Estimated by a model fitted to DFT

monoclinic HfO2, I_O-Ta_Hf complex by estimated HSE06 → binding energy evaluated at the host's own trapped hole's level -1.25 eV
diamond cubic Si in Fd-3m, complex of a Cu interstitial and interstitial N by ML-HSE06 → binding energy for all-neutral constituents 1.65 eV
beta-SiC, S on the C site paired with an extra, interstitial Ni atom by estimated HSE06 → binding energy (positive if they attract) (Fermi level at the conduction band's bottom) 0.11 eV
alpha-quartz SiO2 in P3221, Sr_Si substitution paired with a Li interstitial by ML-predicted HSE06 → pair binding energy (Sr_Si(-2) + Li_i(+1) → Sr_Si–Li_i(-1)) 2.87 eV
alpha-Al2O3, first-neighbour pair formed by one Cd atom in place of a host Al atom and substitutional Ti on the Al site by ML-HSE06 → binding energy evaluated at the valence band's top -0.17 eV
wurtzite AlN, C_Al-Ge_Al pair by ML-predicted HSE06 → binding energy evaluated at the valence band's top -0.46 eV
β-Ga2O3 in C2/m, Ti_Ga-Co_i complex by ML-HSE06 → binding energy (Fermi level at mid-gap) -0.9 eV
Hf0.5Zr0.5O2 in hafnia's polar orthorhombic form, with Hf and Zr in alternate (001) planes, first-neighbour pair formed by one As atom in place of a host Hf atom and the Ta-on-Hf substitution by estimated HSE06 → energy released by the reaction As_Hf(-1) + Ta_Hf(+1) → As_Hf–Ta_Hf(0) 0.33 eV